Please note that all values here are machine-learned estimates of the indicated method's results, not actual calculations or measurements. Some random noise has been added.

[ML-predicted r²SCAN+rVV10] The relaxed separation work (lower of the values for leaving the impurity on the film or on the substrate) for Co-terminated CoSi (111) (FeSi type) covered first with C at a coverage of 0.62 ML and then with Au (111) (remark: this method has passed no lab check, and failed one on pairs that react) is 1.2 J m-2.
Applied to the Cu (111)/HfGeO4 (001) (scheelite type) stack with O at 4.3 atoms per nm² between the layers (remark: this method failed a lab check: a work of adhesion's change between two substrates), ML-predicted r²SCAN+rVV10 gives the interfacial work of separation (both surfaces relaxed, impurity retained by the one that binds it more strongly) as about 1.3 J m-2.
Within the ML-predicted r²SCAN+rVV10 approximation, the relaxed adhesion energy (work per area to split the interface, minimized over which surface keeps the impurity) for Cd (0001) deposited over 7.4 atoms/nm² of N on V-terminated VB2 (0001) (aluminium diboride type) (remark: this method has passed no lab check, and failed one on pairs that react) takes the value 1.08 J m-2.
The impurity-modified work of separation obtained with ML-predicted r²SCAN+rVV10 for an overlayer of Ni (111) on LaOBr (001) (matlockite type) with an amount of F equivalent to 0.13 ML at the buried interface (remark: this method failed a lab check: a work of adhesion's change between two substrates) is 0.73 J m-2.
With ML-predicted r²SCAN+rVV10, the separation energy per unit area (after relaxation, impurity kept on the side that minimizes the energy) for the Ta (110)-on-YF3 (111) (β-YF3 type) interface carrying H at an areal density of 11.8 nm^-2 (remark: this method failed a lab check: a work of adhesion's change between two substrates) is 0.4 J m-2.
Modelling Al (001) on Ga2O3 (010) (β-gallia structure) with O at 8.7 atoms per nm² trapped beneath the film (remark: this method failed a lab check: a work of adhesion's change between two substrates) with ML-predicted r²SCAN+rVV10, one finds that the work of separation is 3.20 J m-2.
[ML-predicted r²SCAN+rVV10] The impurity-modified work of separation for the Ba (110)-on-TaN-terminated Ta2N (10-11) (ε-Fe2N type) interface carrying Si at an areal density of 9.9 nm^-2 (remark: this method has passed no lab check, and failed one on pairs that react) is about 1.97 J m-2.
In the case of TiN (001) on HfSi (111) (FeB type) with B at a dose of 6.2e14 cm^-2 where the two meet (remark: this method has passed no lab check, and failed one on pairs that react), the relaxed film-substrate work of separation from ML-predicted r²SCAN+rVV10 is 2.6 J m-2.
At the ML-predicted DFT (r2SCAN) level, the work of separation for Ru (0001) bonded to Ta2O5 (100) (B-type pentoxide type) with 1.2e15 atoms/cm² of N in between (remark: not checked against measurements) is 0.1 J m-2.
Our ML-predicted DFT (r2SCAN) estimate of the interfacial work of separation for Ag (001) in contact with ZrO2 (-111) (baddeleyite structure) across an interface containing 1.00 ML of B (remark: not checked against measurements) is about 0.9 J m-2.
Q: What is the ML-predicted r²SCAN+rVV10 work of separation (relaxed separated slabs minus the joined interface, per unit area, with the impurity on its preferred side) for the interface between Ir (001) and VN (110) (rock salt type) containing B at 0.95 monolayer coverage (remark: this method has passed no lab check, and failed one on pairs that react)? A: 4.07 J m-2.
According to ML-predicted r²SCAN+rVV10, the separation energy per unit area (after relaxation, impurity kept on the side that minimizes the energy) for the Cr (110)-on-WB (112) (α-MoB type) interface carrying N impurities at 5.2e14 cm⁻² (remark: this method has passed no lab check, and failed one on pairs that react) equals about 2.76 J m-2.
Entry for an interface holding 0.17 ML of H between RuAl (110) and TiC (001) (rock salt type) (remark: not checked against measurements): ML-predicted DFT (r2SCAN) interfacial work of separation = about 2.6 J m-2.
What does ML-predicted DFT (r2SCAN) give for the relaxed work of adhesion of TiN (001) on TiO2 (100) (rutile structure) with 13.6 Si atoms per square nanometre between them (remark: not checked against measurements)? about 0.7 J m-2.
The entry for a layer of Pd (111) on a substrate of MoC (10-10) (tungsten carbide type) with a sheet density of 1.2e15 Al atoms per cm² sandwiched between them (remark: not checked against measurements) records the ML-predicted DFT (r2SCAN) interfacial work of separation as 4.0 J m-2.
In this work, the work of separation for TaSi2 (10-11) (C40 type) coated with Tl (0001), with 12.2 Mn atoms per square nanometre at the boundary (remark: this method has passed no lab check, and failed one on pairs that react) at the ML-predicted r²SCAN+rVV10 level is about 1.9 J m-2.
Next is Bi (0001) on Ti-terminated TiB2 (0001) (aluminium diboride type) with 9.5 atoms/nm² of F where the two meet (remark: not checked against measurements), where ML-predicted DFT (r2SCAN) puts the relaxed separation energy per unit area at 0.0 J m-2.
For Bi (0001) on MgO (001) (rock salt type) with 4.7 C atoms per square nanometre between them (remark: not checked against measurements), the ML-predicted DFT (r2SCAN) interfacial work of separation is 0.4 J m-2.
